These calculated values have been blurred a little, so none is exact.

Note that the approximate r2SCAN with HSE06 band edges n-type Schottky barrier for WNi4 on ZnO(10-10) (remark: this method failed its lab check) is -0.4 eV.
Entry for the Cr/AlAs(001) contact (remark: this method failed a lab check: a barrier's change between two contacts on one III–V crystal; this method failed a lab check: a barrier's change between two nitrides or other such compounds on Si or Ge): approximate r2SCAN with HSE06 band edges n-type Schottky barrier = about 1.2 eV.
Applied to the CrB/BP(110) contact (remark: this method failed its lab check), approximate r2SCAN with HSE06 band edges gives the n-type Schottky barrier as 1.34 eV.
Based on approximate r2SCAN+rVV10 with HSE06 band edges, the n-type Schottky barrier for Mg(0001) on SiC(10−10) (4H structure) is estimated at 1.69 eV.
The predicted n-type Schottky barrier for the Rh2Si/Si(111) contact, with Ba segregation (remark: this method failed its lab check), using approximate r2SCAN with HSE06 band edges, is about 1.22 eV.
